Machine-learning estimates, not calculations

P2/c YTaO4(010) on F-43m ZnTe(110) / ML-r2SCAN+rVV10 / work of separation 0.24 J/m²
Na2Te(110) [Fm-3m] on top of TiCoSb(110) [F-43m] / ML-r2SCAN+rVV10 / work of separation 1.03 J/m²
P63/mmc Nb4AlC3(0001) on P63/mmc C(0001) / ML-r2SCAN+rVV10 / work of separation 1.21 J/m²
TaMoN(001) [P4/nmm] on top of ScN(100) [Fm-3m] / ML-r2SCAN+rVV10 (remark: this method failed a lab check: work of separation) / work of separation 4.04 J/m²
Ba4As2O(001) [I4/mmm] on top of GeTe(100) [Fm-3m] / ML-r2SCAN+rVV10 / work of separation 0.86 J/m²
P-6m2 WC(11-20) on Fd-3m C(100) / ML-r2SCAN+rVV10 (remark: this method failed a lab check: work of separation) / work of separation 5.22 J/m²
LaBi(100) [Fm-3m] on top of Gd2BiO2(001) [I4/mmm] / ML-r2SCAN+rVV10 / work of separation 1.43 J/m²
Ir2P(100) [Fm-3m] on top of LaTe(100) [Fm-3m] / ML-r2SCAN+rVV10 / work of separation 3 J/m²
Pm-3m ScAl3(100) on Fm-3m Pt(100) / ML-r2SCAN+rVV10 / work of separation 6.46 J/m²
Mo(110) [Im-3m] on top of FeAs2(010) [Pnnm] / ML-r2SCAN+rVV10 (remark: this method failed a lab check: work of separation) / work of separation 3.4 J/m²
CoSi2(111) [Fm-3m] on top of YGe3(010) [Cmcm] / ML-r2SCAN+rVV10 / work of separation 2.59 J/m²
Pm-3m LaB6(111) on P63/mmc MgMoN2(0001) / ML-r2SCAN+rVV10 (remark: this method failed a lab check: work of separation) / work of separation 1.93 J/m²
Pm-3n Mo3Si(100) on Fm-3m K2PtCl6(111) / ML-r2SCAN+rVV10 (remark: this method failed a lab check: work of separation) / work of separation 1.48 J/m²
Ta2C(0001) [P-3m1] on top of CuInS2(101) [I-42d] / ML-r2SCAN+rVV10 (remark: this method failed a lab check: work of separation) / work of separation 3.27 J/m²
Fe3O4(110) [Fd-3m] on top of TaN(11-20) [P-6m2] / ML-r2SCAN+rVV10 / work of separation 2.89 J/m²
MgB2(10-11) [P6/mmm] on top of NaI(110) [Fm-3m] / ML-r2SCAN+rVV10 (remark: this method failed a lab check: work of separation) / work of separation 0.48 J/m²